Neural-network predictions for materials that may not exist.

Ti5S8 (P63/m); ML-r2SCAN+rVV10; elastic constant (C33): 128 GPa
Y14Co2As3P9 (I-4m2, #119); ML-DFT-r2SCAN; elastic constant (C33): 164 GPa
Ta8Al (Fmmm, #69); ML-DFT-r2SCAN; elastic constant (C33): 269 GPa
LaNiIn4 (Cmcm, #63); ML-DFT-r2SCAN; elastic constant (C33): 106 GPa
Ba2Ta2O7 (Cmcm, #63); ML-DFT-r2SCAN; elastic constant (C33): 184 GPa
Ga2AlAs3 (I-4m2, #119); ML-r2SCAN+rVV10 and r2SCAN; elastic constant (C33): 118 GPa
La4Bi (I4/m, #87); ML-DFT-r2SCAN; elastic constant (C33): 56 GPa
ErGd2O4I (P4/mmm, #123); ML-DFT-r2SCAN; elastic constant (C33): 83 GPa
TaNb14Sb (P4/mmm, #123); ML-DFT-r2SCAN; elastic constant (C33): 244 GPa
Ca6Zn3Ag9B8Os6 (Pccm, #49); ML-DFT-r2SCAN; elastic constant (C33): 202 GPa
B2Ge2O7 (Cmc21, #36); ML-DFT-r2SCAN; elastic constant (C33): 178 GPa
NiO4Co (C2/m, #12); ML-DFT-r2SCAN; elastic constant (C33): 232 GPa
Ti4Rh3Co (Pmmm, #47); ML-DFT-r2SCAN; elastic constant (C33): 267 GPa
Zn2Ga12NiGe2Bi2 (P3m1); ML-DFT-r2SCAN; elastic constant (C33): 88 GPa
Mg16Nb3Zn21O8 (R-3m); ML-DFT-r2SCAN; elastic constant (C33): 185 GPa
SrZn2F6 (P42/mnm, #136); ML-DFT-r2SCAN; elastic constant (C33): 149 GPa
SnLaIr4Si4 (P4/mmm, #123); ML-DFT-r2SCAN; elastic constant (C33): 233 GPa
ordered SnTe0.5S0.5 (Pmc21, #26); ML-r2SCAN+rVV10; elastic constant (C33): 40 GPa
CaMgPt3O8 (R-3m, #166); ML-r2SCAN+U; elastic constant (C33): 84 GPa
Al4CoSi2Ni3 (I-4m2); ML-DFT-r2SCAN; elastic constant (C33): 243 GPa
Fe3Sn4Ge (I4/mmm, #139); ML-DFT-r2SCAN; elastic constant (C33): 150 GPa
Na3Cd2PtO6 (C2/m, #12); ML-DFT-r2SCAN; elastic constant (C33): 148 GPa
Y8Zr4Zn3Si9 (Cc, #9); ML-DFT-r2SCAN; elastic constant (C33): 184 GPa
Sr4La6Mg8B6Ru (Pmma, #51); ML-DFT-r2SCAN; elastic constant (C33): 66 GPa